Rough figures, taken from calculations and perturbed at random.

For a system consisting of V_Ni-mediated W_Ni diffusion in fcc nickel, the approximate r2SCAN single-vacancy formation energy is 1.95 eV.
For crystalline MoWN₂/Al₂O₃, with 4.5 O/nm² at the interface (remark: a learned potential made the glass), the unrelaxed work of adhesion expected from approximate r2SCAN is about 3.5 J m⁻².
The approximate r2SCAN+rVV10 with HSE06 band edges number for the valence band discontinuity ΔE_v (positive if higher in WTeS) of Mo0.25W0.75Te2 on WTeS (remark: this method failed a lab check: barrier for holes) is -0.84 eV.
With exchange and correlation described by approximate r2SCAN with hybrid band edges, the valence band discontinuity ΔE_v (positive if higher in GaN) for amorphous Zr0.7Y0.3O1.85 on GaN (remark: a learned potential made the glass) is 0.50 eV.
The conduction band discontinuity ΔE_c (positive if higher in LaSc₀.₂₅Y₀.₇₅O₃) that approximate dielectric-dependent hybrid with spin–orbit coupling assigns to the interface of PbHfO₃ with LaSc₀.₂₅Y₀.₇₅O₃ (substrate: PbHfO₃(001)) (remark: this method failed a lab check: barrier for electrons) is 2.67 eV.
The single-vacancy formation energy that approximate r2SCAN assigns to Zr migration by the vacancy mechanism in Ni (Fm-3m, fcc, on Ni's site, paired with a vacancy of Ni) is 1.57 eV.
Applied to Pd migration by the interstitial mechanism in YF3 (Pnma, orthorhombic, charge +2, unpaired electrons: 2) (remark: If the spin changes on the way, to 0 unpaired electrons, the barrier in HSE06 could be as low as 1.63 eV), approximate HSE06 gives the migration barrier height along [0 1 0] as about 2.2 eV.
